Estimates for ideal, clean interfaces

crystal & method & remark & result \\
\hline
film of PdTe$_2$(0001) [P$\bar{3}$m1] on Mg(10$\bar{1}$0) [P6$_3$/mmc] & estimated r2SCAN+rVV10 & - & ideal work of separation (W$_{sep}$) 1.31 J m⁻² \\
I4/mmm XeF2(101) on I-4 ZnGa2Te4(100) & estimated r2SCAN+rVV10 & - & ideal work of separation (W$_{sep}$) 0.15 J m⁻² \\
film of TiC(100) [Fm$\bar{3}$m] on MnIr(112) [P4/mmm] & estimated r2SCAN+rVV10 & - & ideal work of separation (W$_{sep}$) 3.12 J m⁻² \\
film of TiAl$_3$(112) [I4/mmm] on HfO$_2$(110) [Fm$\bar{3}$m] & estimated r2SCAN+rVV10 & this method failed a lab check: work of separation & ideal work of separation (W$_{sep}$) 1.54 J m⁻² \\
Fm-3m Cu(100) on P4132 Ta3Al2C(100) & estimated r2SCAN+rVV10 & - & ideal work of separation (W$_{sep}$) 3.6 J m⁻² \\
Re(0001)/LiYF$_4$(101) (scheelite type) stack & estimated r2SCAN+rVV10 & this method failed a lab check: a work of adhesion's change between two substrates & separation work 0.49 J m⁻² \\
film of LaZn(110) [Pm$\bar{3}$m] on PtSi(101) [Pnma] & estimated r2SCAN+rVV10 & - & ideal work of separation (W$_{sep}$) 2.87 J m⁻² \\
film of Ta$_6$S(100) [C2/c] on Si$_2$N$_2$O(100) [Cmc2$_1$] & estimated r2SCAN+rVV10 & this method failed a lab check: work of separation & ideal work of separation (W$_{sep}$) 3.33 J m⁻² \\
film of Al(110) [Fm$\bar{3}$m] on Mo$_3$Si(110) [Pm$\bar{3}$n] & estimated r2SCAN+rVV10 & - & ideal work of separation (W$_{sep}$) 4.67 J m⁻² \\
film of NiTe$_2$(0001) [P$\bar{3}$m1] on Cu$_3$PSe$_4$(010) [Pmn2$_1$] & estimated r2SCAN+rVV10 & this method failed a lab check: work of separation & ideal work of separation (W$_{sep}$) 0.46 J m⁻² \\
CuPd(110)/Ti-terminated Ti$_2$GaC(0001) (211 MAX type) stack & estimated r2SCAN+rVV10 & this method has passed no lab check, and failed one on pairs that react & separation work 4.73 J m⁻² \\
film of CaHBr(001) [P4/nmm] on MgGeN$_2$(010) [Pna2$_1$] & estimated r2SCAN+rVV10 & - & ideal work of separation (W$_{sep}$) 0.45 J m⁻² \\